Machine-learning estimates, not calculations

Task: estimate the estimated r2SCAN+rVV10 result for a Pm$\bar{3}$n Nb$_{3}$Pt(110)/R$\bar{3}$c Al$_{2}$O$_{3}$(01$\bar{1}$2) junction (remark: this method failed a lab check: work of separation).
Answer: ideal work of separation 2.05 J/m2